P213 CoSi(100) on R-3m Ba2NF(0001)
functional: ML-r2SCAN+rVV10 with HSE06 band edges
remark: this method failed a lab check
n-type Schottky barrier: 1.4 eV

CuAu (001)/AgCd$_{2}$GaS$_{4}$ (100)
functional: ML-r2SCAN+rVV10 with HSE06 band edges
remark: this method failed a lab check
n-type Schottky barrier: 0.6 eV

AuSn (0001)/WSe$_{2}$ (0001)
functional: ML-r2SCAN+rVV10 with HSE06 band edges
remark: this method failed a lab check
n-type Schottky barrier: 0.6 eV

Pnma PtSi(100) on P-31m BaSb2O6(10-11)
functional: ML-r2SCAN+rVV10 with HSE06 band edges
remark: this method failed a lab check
n-type Schottky barrier: 0.9 eV

Ir (111)/CaSnF$_{6}$ (01$\bar{1}$2)
functional: ML-r2SCAN+rVV10 with HSE06 band edges
remark: this method failed a lab check
n-type Schottky barrier: 1.8 eV

Pt$_{3}$Te$_{4}$ (0001)/BaMg$_{2}$Bi$_{2}$ (0001)
functional: ML-r2SCAN+rVV10 with HSE06 band edges
remark: this method failed a lab check
n-type Schottky barrier: 0.9 eV

Ti$_{3}$Al (0001)/Bi$_{4}$Te$_{3}$ (01$\bar{1}$5)
functional: ML-r2SCAN+rVV10 with HSE06 band edges
remark: this method failed a lab check
n-type Schottky barrier: 0.0 eV

Ti$_{2}$AlN (0001)/GaSb (111)A
functional: ML-r2SCAN+rVV10 with HSE06 band edges
remark: this method failed a lab check
n-type Schottky barrier: 0.5 eV

Pmmn Ag3Sn(001) on F-43m AlAs(110)
functional: ML-r2SCAN+rVV10 with HSE06 band edges
remark: this method failed a lab check
n-type Schottky barrier: 1.0 eV

ZrSi$_{2}$ (010)/MgGeO$_{3}$ (110), fit 2
functional: ML-r2SCAN+rVV10 with HSE06 band edges
remark: this method failed a lab check
n-type Schottky barrier: 0.3 eV

Rh$_{2}$P (100)/Ca$_{3}$VN$_{3}$ (100), fit 2
functional: ML-r2SCAN+rVV10 with HSE06 band edges
remark: this method failed a lab check
n-type Schottky barrier: 1.3 eV

Fe$_{3}$Si (100)/ZnSe (110)
functional: ML-r2SCAN+rVV10 with HSE06 band edges
remark: this method failed a lab check
n-type Schottky barrier: 0.7 eV

Bi$_{4}$Se$_{3}$ (0001)/LaCuOSe (101)
functional: ML-r2SCAN+rVV10 with HSE06 band edges
remark: this method failed a lab check
n-type Schottky barrier: 2.1 eV

Hf$_{2}$Si (001)/KH (110)
functional: ML-r2SCAN+rVV10 with HSE06 band edges
remark: this method failed a lab check
n-type Schottky barrier: 0.5 eV

Ti$_{8}$C$_{5}$ (01$\bar{1}$2)/Ca$_{4}$Sb$_{2}$O (001)
functional: ML-r2SCAN+rVV10 with HSE06 band edges
remark: this method failed a lab check
n-type Schottky barrier: 0.3 eV

ZrIr$_{3}$ (111)/ZrSiO$_{4}$ (110)
functional: ML-r2SCAN+rVV10 with HSE06 band edges
remark: this method failed a lab check
n-type Schottky barrier: 2.0 eV